crystal	symmetry	case	method	remark	result
monolayer SnO on IrTe2	-	-	ML-r2SCAN+rVV10	-	unrelaxed work of adhesion 0.3 J/m2
Tb3Ga7P4(112) slab	C2/m, no. 12	-	ML-r2SCAN meta-GGA	-	electron work function 4.0 eV
Tm2GaGe(100) slab	P21/m, no. 11	-	ML-r2SCAN meta-GGA	-	specific surface energy 1.1 J/m2
Na2BeSiSe2S2	Pc, no. 7	-	ML-HSE06 hybrid DFT	-	predicted VBM–CBM gap 4.0 eV
Im-3m Ta(110) on Fm-3m SrF2(111)	-	-	ML-r2SCAN+rVV10	this method failed a lab check	separation work 0.7 J/m2
Sr3SbAs	P21/c, no. 14	As_i defect, growth conditions most conducive to defect formation	ML-r2SCAN+rVV10 with HSE06 band edges	further charges may be stable	formation energy for E_F in the middle of the band gap 1.5 eV
Zn3Pt5	P4/mmm, no. 123	pair of Zn_Pt and Pt_Zn antisite defects, charge: 0	ML-r2SCAN meta-GGA	-	formation energy of a pair of neighbouring anti-site defects 0.7 eV
Rb2MgPt2O6	C2/m, no. 12	-	ML-r2SCAN meta-GGA	-	hole effective mass 4 m_0
Sr2In2Bi3	C2/m	(11-1) surface	ML-r2SCAN+rVV10	-	specific surface energy 0.5 J/m2
amorphous Si75Al18Y7 oxide	-	-	ML-r2SCAN meta-GGA	a learned potential made the glass	predicted electronic gap counting tail states 4.8 eV
hexagonal Si3N4(10-10)/In2AsP(100) [P-4m2] [zincblende (110)], fit 2	-	-	ML-r2SCAN+rVV10 with HSE06 band edges	-	band offset VBM(film) − VBM(substrate) -1.4 eV
Zn3AlAs3	I-4m2	(112) surface	an ML model of the study of adsorption in HSE06 (starting from r2SCAN's structures)	-	hybrid-DFT (HSE06) adsorption energy for *S -0.3 eV
trigonal CaCd2As2(0001)/rutile RuO2(110)	-	-	ML-r2SCAN+rVV10	this method failed a lab check	separation work 1.2 J/m2
CaZnAs2O7	P-1	(001) surface, from the bulk band edges	ML-HSE06 hybrid DFT	-	ionisation energy 8.9 eV
MgCu2/Si(111) contact, with interfacial As	-	-	ML-r2SCAN with HSE06 band edges	this method failed a lab check	φ_Bn 0.4 eV
LiNi4Sb12	Im-3, no. 204	-	ML-r2SCAN+rVV10	-	E_form -0.1 eV atom⁻¹
AgScF4	I41/a	-	ML-r2SCAN meta-GGA	-	electronic contribution to the dielectric constant 2.8
amorphous Ge10Si33Te57	-	-	ML-r2SCAN with HSE06's shift	a learned potential made the glass; this method failed a lab check	predicted optical gap E_opt from Tauc extrapolation 1.0 eV
Sc3In/AlGaN2(10-10) contact	-	-	ML-r2SCAN with HSE06 band edges	this method failed a lab check	φ_Bn 1.6 eV
MoSi2N4 monolayer on a Bi(0001) electrode	-	-	ML-r2SCAN+rVV10 with HSE06 band edges	this method failed a lab check	φ_Bn 0.3 eV
rhombohedral RbDyS2(11-20)/tetragonal Zn3P2(101)	-	-	ML-r2SCAN+rVV10 with HSE06 band edges	4f levels left out	band offset VBM(film) − VBM(substrate) -2.0 eV
Ru	P63/mmc, no. 194	isolated Nb solute atom	ML-r2SCAN meta-GGA	-	E_sol relative to the pure solute element -0.6 eV
BaAsO2N	Pmc21	(110) surface	ML-r2SCAN+rVV10	-	ionisation energy 5.1 eV
Cu2CdGeTe2S2	C2	-	ML-r2SCAN+rVV10	-	K_0 65 GPa